Machine-learning estimates, not calculations

Q: What does estimated r²SCAN+rVV10 give for cubic Cu3NbS4 (100) with an oP10-CrB4 (101) overlayer (remark: this method failed a lab check: work of separation)?
A: The work of separation per unit area is 1.31 J m-2.

Task: estimate the estimated r²SCAN+rVV10 result for trigonal Ta2C (0001) with a B2 LiTl (100) overlayer.
Answer: work of separation per unit area 2.47 J m-2

Q: What does estimated r²SCAN+rVV10 give for cubic HfO2 (110) with a matlockite-type CaHBr (001) overlayer?
A: The work of separation per unit area is 0.33 J m-2.

Task: estimate the estimated r²SCAN+rVV10 result for tetragonal RuIn3 (001) with a tetragonal FeNi (001) overlayer (remark: this method failed a lab check: work of separation).
Answer: work of separation per unit area 2.39 J m-2

Q: What does estimated r²SCAN+rVV10 give for cubic SrHg (111) with an orthorhombic TiGe2 (010) overlayer?
A: The work of separation per unit area is 1.51 J m-2.

Task: estimate the estimated r²SCAN+rVV10 result for Sr (001) in contact with ZrO2 (210) (polar orthorhombic hafnia type) (remark: this method failed a lab check: a work of adhesion's change between two substrates).
Answer: interface separation energy 1.33 J m-2

Q: What does estimated r²SCAN+rVV10 give for P63/mmc Ta3AlC2(0001) on R3m NiS(11-20)?
A: The work of separation per unit area is 3.88 J m-2.

Task: estimate the estimated r²SCAN+rVV10 result for rhombohedral ZnPdF6 (0001) with a wurtz-stannite AgCd2GaS4 (010) overlayer.
Answer: work of separation per unit area 0.96 J m-2

Q: What does estimated r²SCAN+rVV10 give for Pd (111) in contact with ilmenite-structured MgTiO3 (0001) (remark: this method failed a lab check: a work of adhesion's change between two substrates)?
A: The interface separation energy is 0.99 J m-2.

Q: What does estimated r²SCAN+rVV10 give for cubic BaO (100) with a Cu3Au-type VIr3 (100) overlayer (remark: this method failed a lab check: work of separation)?
A: The work of separation per unit area is 2.13 J m-2.

Q: What does estimated r²SCAN+rVV10 give for orthorhombic MoO3 (100) with a tetragonal Pt2Si (100) overlayer (remark: this method failed a lab check: work of separation)?
A: The work of separation per unit area is 0.65 J m-2.

Q: What does estimated r²SCAN+rVV10 give for cubic CoSi2 (111) with a B32 LiGa (111) overlayer?
A: The work of separation per unit area is 1.68 J m-2.

Q: What does estimated r²SCAN+rVV10 give for γ-Ca2GeO4 (101) with a delafossite PtCoO2 (11-20) overlayer (remark: this method failed a lab check: work of separation)?
A: The work of separation per unit area is 1.53 J m-2.

Task: estimate the estimated r²SCAN+rVV10 result for tetragonal AgLaOS (001) with a 413 MAX phase AlTi4N3 (0001) overlayer (remark: this method failed a lab check: work of separation).
Answer: work of separation per unit area 2.56 J m-2

Q: What does estimated r²SCAN+rVV10 give for tetragonal LaOF (101) with a rhombohedral Al2O3 (0001) overlayer?
A: The work of separation per unit area is 1.69 J m-2.

Q: What does estimated r²SCAN+rVV10 give for body-centered cubic Nb (110) with a β-Ta2N (10-10) overlayer?
A: The work of separation per unit area is 4.33 J m-2.

Task: estimate the estimated r²SCAN+rVV10 result for tetragonal V3B2 (110) with a tetragonal WSi2 (101) overlayer.
Answer: work of separation per unit area 4.59 J m-2

Task: estimate the estimated r²SCAN+rVV10 result for cubic LaS (100) with a B1 LaBi (100) overlayer.
Answer: work of separation per unit area 0.83 J m-2

Task: estimate the estimated r²SCAN+rVV10 result for FeB-type ZrGe (001) with a cubic ScAl3 (100) overlayer.
Answer: work of separation per unit area 2.19 J m-2

Task: estimate the estimated r²SCAN+rVV10 result for trigonal CaMg2As2 (0001) with a H-phase Ti2AlN (0001) overlayer (remark: this method failed a lab check: work of separation).
Answer: work of separation per unit area 1.94 J m-2

Q: What does estimated r²SCAN+rVV10 give for hexagonal Sc5Si3 (10-10) with an orthorhombic Ag3Sn (100) overlayer?
A: The work of separation per unit area is 2.39 J m-2.

Task: estimate the estimated r²SCAN+rVV10 result for hexagonal close-packed Os (0001) with a rock-salt NbN (100) overlayer.
Answer: work of separation per unit area 3.75 J m-2

Q: What does estimated r²SCAN+rVV10 give for Au (111) in contact with BN (110) (zinc blende type) (remark: this method failed its lab check)?
A: The interface separation energy is 0.73 J m-2.

Q: What does estimated r²SCAN+rVV10 give for trigonal Ni2In3 (01-11) with a cubic HfB12 (111) overlayer?
A: The work of separation per unit area is 2.55 J m-2.

Q: What does estimated r²SCAN+rVV10 give for rhombohedral LaAlO3 (10-14) with a B2 PrHg (110) overlayer (remark: this method failed a lab check: work of separation)?
A: The work of separation per unit area is 1.68 J m-2.

Task: estimate the estimated r²SCAN+rVV10 result for Fm-3m Co2MnSi(111) on R-3m RbSmO2(10-14) (remark: this method failed a lab check: work of separation).
Answer: work of separation per unit area 1.55 J m-2

Q: What does estimated r²SCAN+rVV10 give for Sn (100) in contact with TiO2 (100) (rutile type) (remark: this method failed a lab check: a work of adhesion's change between two substrates)?
A: The interface separation energy is 0.48 J m-2.

Q: What does estimated r²SCAN+rVV10 give for Pna21 CdP2(100) on I-42d ZnGeP2(100)?
A: The work of separation per unit area is 1.12 J m-2.

Task: estimate the estimated r²SCAN+rVV10 result for P42/mnm RuO2(100) on Pm-3m Sc3InN(110).
Answer: work of separation per unit area 4.52 J m-2

Task: estimate the estimated r²SCAN+rVV10 result for cubic Mo3Ga (110) with a tetragonal FePt (001) overlayer.
Answer: work of separation per unit area 5.61 J m-2

Task: estimate the estimated r²SCAN+rVV10 result for R-3m KDyS2(10-11) on R-3m Sr2NBr(10-11).
Answer: work of separation per unit area 0.81 J m-2

Q: What does estimated r²SCAN+rVV10 give for orthorhombic SrCaGe (001) with a trigonal CaMg2Bi2 (0001) overlayer?
A: The work of separation per unit area is 1.23 J m-2.